Neural-network predictions for possibly hypothetical materials (not first-principles results):

ML-r2SCAN+rVV10 run on B1 K3 O12 S3 [Ibca] finished: estimated band gap = 6.4 eV